Estimated by a model fitted to DFT

{"formula": "film of Ni(110) [Fm-3m] on Co(100) [Fm-3m]", "xc": "ML-r2SCAN+rVV10", "work of separation [J/m²]": 4.5}